Surrogate-model predictions

With surrogate HSE06, we obtain for one Cr atom in an interstitial position in the first coordination shell of a single Ge atom replacing Sn in rutile SnO2 (P42/mnm) (remark: shallow levels aren't counted) a transition level above valence band (+2/+1) of 2.37 eV.
Calculations on Be substituting for La paired with a Ta_La substitution in hexagonal La2O3 with surrogate HSE06 (remark: shallow levels aren't counted) yield a location of ε(+3/+1) above the valence band edge of 0.91 eV.
Calculations on Sr on Ga's site next to interstitial Co in crystalline InGaZnO4, with Ga and Zn ordered in rows with estimated HSE06 yield a binding energy associated with Sr_Ga(0) + Co_i(+2) → Sr_Ga–Co_i(+2) of 0.92 eV.
With estimated HSE06, we obtain for Te substituting for O and one N atom in place of a host O atom side by side in ZrSiO4 (I41/amd) (remark: shallow levels aren't counted) a (+3/+2) level measured from the valence band maximum of 1.46 eV.
With ML-estimated HSE06, we obtain for substitutional N on the O sublattice paired with N replacing an O atom in monoclinic HfO2 (remark: shallow levels aren't counted) a +4/+3 thermodynamic level (from VBM) of 1.28 eV.
Calculations on Si substituting for Ga immediately neighbouring Cl occupying one P site in zinc-blende GaP with ML-predicted HSE06 (remark: shallow levels aren't counted) yield a thermodynamic charge transition level (+2/+1) from the valence band of 0.9 eV.
Calculations on an extra N atom between lattice sites as a nearest neighbour of Ag occupying one Ce site in ceria (CeO2) (Fm-3m) with ML-HSE06 yield a reaction energy gain for Ag_Ce(-2) + N_i(+2) → Ag_Ce–N_i(0) of 2.3 eV.
Calculations on the Li_Hf-V_Zr complex in Hf0.5Zr0.5O2 in hafnia's polar orthorhombic form, with Hf and Zr in alternate (001) planes with ML-HSE06 yield a binding energy of the -3 complex of 1.05 eV.
Calculations on the 0 state of interstitially diffusing Mo in ZrO2 (tetragonal) with ML-predicted r2SCAN yield a migration energy of 1.81 eV.
With estimated HSE06, we obtain for Sn at a site normally held by Si immediately neighbouring Sn at a site normally held by Si in α-quartz SiO2 a defect-pair binding energy for Sn_Si(-1) + Sn_Si(-1) → Sn_Si–Sn_Si(-2) of -0.32 eV.
With surrogate HSE06, we obtain for the nearest-neighbour configuration of Sn on the Ga sublattice and Be on the In sublattice in In0.5Ga0.5As, with In and Ga in alternate (001) planes (the real alloy is mostly random) a pair binding energy (Be_In(-1) + Sn_Ga(+1) → Be_In–Sn_Ga(0)) of 0.32 eV.
Calculations on substitutional fluorine on the germanium sublattice paired with interstitial lithium in diamond-cubic Ge (Fd-3m) with ML-predicted HSE06 (remark: shallow levels aren't counted) yield a transition level for 0/-1 relative to the VBM of 0.71 eV.
With surrogate HSE06, we obtain for As on Al's site next to P on O's site in α-Al2O3 (remark: shallow levels aren't counted) a -1/-3 level relative to the VBM of 6.65 eV.
Calculations on Re substituting for Ti paired with a V_O vacancy in anatase TiO2 (I41/amd) with ML-estimated HSE06 yield a binding energy of the neutral pair of 0.17 eV.
With ML-predicted r2SCAN, we obtain for Sb_Zr–V_Zr pair in ZrN (Fm-3m) (rock-salt) a migration enthalpy of 3.38 eV.
With ML-estimated HSE06, we obtain for interstitial F next to interstitial H in zinc-blende GaAs an association energy for F_i(-1) + H_i(+1) → F_i–H_i(0) of 0.95 eV.
Calculations on a complex of an Ag atom occupying a Sn site and substitutional Cu on the Sn sublattice in α-SnO with ML-predicted HSE06 yield a binding energy with pair and constituents neutral of 0.53 eV.
With ML-estimated HSE06, we obtain for the Cu interstitial with the Hf-on-In substitution as its nearest neighbour in bixbyite In2O3 (Ia-3) a stabilization energy of the pair in Hf_In(+1) + Cu_i(+1) → Hf_In–Cu_i(+2) of -0.25 eV.
Calculations on a complex of the Ga_N substitutional defect and an extra Ga atom between lattice sites at nearest-neighbour separation in wurtzite GaN with ML-estimated HSE06 yield a pair binding energy at total charge +3 of 1.76 eV.
Calculations on the first-neighbour pair formed by a single K interstitial and In on the Si sublattice in Si2N2O (Cmc21) with ML-predicted HSE06 (remark: shallow levels aren't counted) yield a transition level above valence band (+1/0) of 0.32 eV.
With surrogate r2SCAN, we obtain for the +1 state of interstitial Ru atoms in InP (F-43m) (zinc-blende) a migration barrier of 0.84 eV.
Calculations on Cr(i) carrying total charge +3 in LaAlO3 (R-3c) (rhombohedral) with surrogate r2SCAN yield a migration barrier of 2.31 eV.
Calculations on Mg on the Si site paired with Y replacing a Ge atom in zinc-blende SiGe (F-43m) (an ordered alloy) with estimated HSE06 yield an energy released by the reaction Mg_Si(0) + Y_Ge(0) → Mg_Si–Y_Ge(0) of 1.15 eV.
Calculations on interstitial vanadium diffusion in bixbyite yttrium sesquioxide (charge state +5) with ML-estimated r2SCAN meta-GGA yield a migration barrier of 1.87 eV.